Properties predicted by machine learning for real and hypothetical materials (not simulated directly):

## Sn3Te2Se in Cmc21, at a temperature of 300 K
ML-r2SCAN+rVV10 results
κ_L (isotopically pure): 1.10 W/(m·K)

## Rb2Bi2Hf3S10 in C2/m
ML-HSE06 results
predicted electronic band gap: 2.42 eV

## LaGaO3/BaTixGe1−xO3 (x = 0.25) heterojunction grown on KNbO3(001)
an ML model of a dielectric-dependent hybrid + SOC results
remark: this method failed a lab check
conduction band offset ΔE_c (positive if lower in LaGaO3): -2.14 eV

## Zn2HfGeO6(101) surface in C2/m
ML-r2SCAN+rVV10 results
E_vac − E_VBM: 6.95 eV

## a-HfAlSiON (25.8 at.% Hf, 7.1 at.% Al, 4.5 at.% Si, 45 at.% O and 17.5 at.% N)
ML-r2SCAN+rVV10 results
remark: a learned potential made the glass
volumetric mass density: 8.04 g/cc

## K6Mg3GaP23 in P-1
ML-DD-RSH-CAM with spin-orbit coupling results
predicted electronic band gap: 3.12 eV

## RbMgAuS2 in Pcca
ML-r2SCAN and r2SCAN+rVV10 results
static relative permittivity: 7.9

## CdIn12P12S in R3
ML-r2SCANh results
remark: without LO-TO splitting
highest optical phonon frequency at Γ: 345 cm⁻¹